Calculated results with some random noise added

compound  space group  case  theory  remark  result
monoclinic HfO2  P21/c  complex of a vacant oxygen site and a H_i interstitial  approximate HSE06  the atom fills the vacancy  energy lowering upon pairing, v_O(0) + H_i(+1) → v_O–H_i(+1) 2.66 eV
4H-SiC  -  Ge on Si's site next to Mg on Si's site  approximate HSE06  -  +1/0 ionization level above the VBM 0.08 eV